Surrogate-model predictions

Within surrogate HSE06, the K_Ga-Sc_Ga pair in wurtzite GaN is found to have a complex binding energy for total charge +1 of 0.14 eV.
Within estimated HSE06, Al on Hf's site next to Lu on Hf's site in monoclinic HfO2 is found to have a binding energy (positive if they attract) (Al_Hf(0) + Lu_Hf(0) → Al_Hf–Lu_Hf(0)) of 1.52 eV.
Interstitial Co in the first coordination shell of the Ga monovacancy in β-Ga2O3 was studied in ML-estimated HSE06, where its fixed-charge binding energy for v_Ga(-3) + Co_i(+2) → v_Ga–Co_i(-1) equals 3.99 eV.
An extra Cr atom between lattice sites paired with the In-on-Al substitution at nearest-neighbour distance in corundum (Al2O3) was studied in ML-predicted HSE06, where its binding energy (positive if they attract) (between neutral defects) equals 0.42 eV.
The +1 state of the interstitial Te atom in AlN (wurtzite) was studied in estimated r2SCAN, where its long-range migration barrier equals 1.49 eV.
Within ML-HSE06, a nearest-neighbor pair of Sn on the C site and Bi at a C site in diamond (remark: shallow levels aren't counted) is found to have a transition level for +2/+1 relative to the VBM of 0.42 eV.
The C_N-Ge_B complex in hexagonal BN was studied in ML-HSE06, where its fixed-charge binding energy for C_N(-1) + Ge_B(+1) → C_N–Ge_B(0) equals 2.22 eV.
A pair made of vanadium at an interstitial site and Pt on a lattice site in diamond cubic Si was studied in surrogate HSE06, where its pair binding energy ((Pt(Si)–vanadium(i))^- formed from Pt(Si)^- + vanadium(i)^0, positive = bound) equals 1.54 eV.
Within surrogate HSE06, the V_Si-Cr_i complex in 4H-SiC is found to have a E_B (neutral) of 5.35 eV.
A complex of Sc on the Zn site and a vacancy on the In site in crystalline InGaZnO4, with Ga and Zn ordered in rows was studied in surrogate HSE06, where its pair binding energy (Sc_Zn(+1) + v_In(-3) → Sc_Zn–v_In(-2)) equals 1.04 eV.
Within ML-estimated HSE06, the As_W-Ba_W pair in 2H-WS2 (P63/mmc) (remark: shallow levels aren't counted) is found to have a transition level for 0/-1 relative to the VBM of 0.2 eV.
Within surrogate HSE06, Sc on Ti's site next to interstitial F in anatase TiO2 (I41/amd) is found to have a complex binding energy with E_F at the host's own trapped hole's level of 0.48 eV.